Learned estimates of DFT results (not calculations)

Task: estimate the ML-r2SCAN with HSE06 band edges result for interstitial Cu in YCuS2 (Pnma) (remark: further charges may be stable).
Answer: (+1/0) charge transition level below the CBM 0.06 eV

Q: What does ML-r2SCAN with HSE06 band edges give for the oxygen self-interstitial (O(i)) in La8Mo3WO24 (I41/acd) (remark: further charges may be stable)?
A: The (+1/0) charge transition level below the CBM is 3.04 eV.

Task: estimate the ML-r2SCAN with HSE06 band edges result for interstitial Sc in ScWN3 (P21/m) (remark: further charges may be stable).
Answer: (+1/0) charge transition level below the CBM 0.05 eV

Task: estimate the ML-r2SCAN with HSE06 band edges result for a substitutional calcium impurity at the oxygen site (Ca(O)) in AlRhZrO5 (Pbam) (remark: further charges may be stable).
Answer: (+1/0) charge transition level below the CBM 1.64 eV

Task: estimate the ML-r2SCAN with HSE06 band edges result for the oxygen self-interstitial (O(i)) in Cs6Ra2ZnB2O9 (P-3m1) (remark: further charges may be stable).
Answer: (+1/0) charge transition level below the CBM 3.22 eV

Q: What does ML-HSE06 give for the bromine self-interstitial (Br(i)) in gold(III) bromide (P-3c1) (remark: further charges may be stable)?
A: The (+1/0) charge transition level below the CBM is 0.56 eV.

Task: estimate the ML-HSE06 result for an arsenic vacancy (V(As)) in IrAsS (P213) (remark: further charges may be stable).
Answer: (+1/0) charge transition level below the CBM 1.44 eV

Q: What does ML-r2SCAN with HSE06 band edges give for a substitutional sulfur impurity at the nitrogen site (S(N)) in rock-salt aluminum nitride (remark: further charges may be stable)?
A: The (+1/0) charge transition level below the CBM is 0.42 eV.

Task: estimate the ML-HSE06 result for an iron antisite on the barium site (Fe(Ba)) in Ba3Fe2Ta6O21 (C2/c) (remark: further charges may be stable).
Answer: (+1/0) charge transition level below the CBM 1.77 eV

Task: estimate the ML-DD-RSH-CAM result for hydrogen in an interstitial position (H(i)) in LaY3O9 (Cmmm) (remark: further charges may be stable).
Answer: (+1/0) charge transition level below the CBM 4.22 eV

Q: What does ML-r2SCAN with HSE06 band edges give for a substitutional iodine impurity at the oxygen site (I(O)) in nickel molybdate (Cmcm) (remark: further charges may be stable)?
A: The (+1/0) charge transition level below the CBM is 1.58 eV.

Q: What does ML-r2SCAN+rVV10 with HSE06 band edges give for interstitial Ag in AgGaTe2 (I-42d) (remark: further charges may be stable)?
A: The (+1/0) charge transition level below the CBM is 0.01 eV.

Q: What does ML-HSE06 give for Ca on N's site in C10H10N2S6Zn (C2/c) (remark: further charges may be stable)?
A: The (+1/0) charge transition level below the CBM is 2.38 eV.

Q: What does ML-DD-RSH-CAM give for a substitutional tellurium impurity at the arsenic site (Te(As)) in AuGeAs (C2) (remark: further charges may be stable)?
A: The (+1/0) charge transition level below the CBM is 0.00 eV.

Task: estimate the ML-HSE06 result for a substitutional platinum impurity at the fluorine site (Pt(F)) in MgGaF5 (C2221) (remark: further charges may be stable).
Answer: (+1/0) charge transition level below the CBM 4.47 eV

Q: What does ML-HSE06 give for Co on Sn's site in Mg2SnO4 (Pbam) (remark: further charges may be stable)?
A: The (+1/0) charge transition level below the CBM is 3.86 eV.

Task: estimate the ML-HSE06 result for a titanium vacancy (V(Ti)) in hafnium titanate (Cmmm) (remark: further charges may be stable).
Answer: (+1/0) charge transition level below the CBM 3.01 eV

Q: What does ML-HSE06 give for a substitutional zinc impurity at the copper site (Zn(Cu)) in SrCuSF (P4/nmm) (remark: further charges may be stable)?
A: The (+1/0) charge transition level below the CBM is 0.40 eV.

Q: What does ML-r2SCAN with HSE06 band edges give for a substitutional tungsten impurity at the antimony site (W(Sb)) in BaMgSbF (P4/nmm) (remark: further charges may be stable)?
A: The (+1/0) charge transition level below the CBM is 1.27 eV.

Task: estimate the ML-HSE06 result for Sb on Fe's site in FeSb (F-43m) (remark: further charges may be stable).
Answer: (+1/0) charge transition level below the CBM 0.56 eV

Task: estimate the ML-r2SCAN+rVV10 with HSE06 band edges result for Ni on W's site in WMoS4 (P-6m2) (remark: further charges may be stable).
Answer: (+1/0) charge transition level below the CBM 1.33 eV

Task: estimate the ML-DD-RSH-CAM result for Bi vacancy in Bi3In4S10 (P-1) (remark: further charges may be stable).
Answer: (+1/0) charge transition level below the CBM 1.22 eV

Task: estimate the ML-r2SCAN with HSE06 band edges result for a substitutional vanadium impurity at the tin site in Cd2SnGeP4 (I-4) (remark: further charges may be stable).
Answer: (+1/0) charge transition level below the CBM 1.33 eV

Q: What does ML-HSE06 give for a substitutional fluorine impurity at the selenium site (F(Se)) in AgInP2Se6 (P-31c) (remark: further charges may be stable)?
A: The (+1/0) charge transition level below the CBM is 0.66 eV.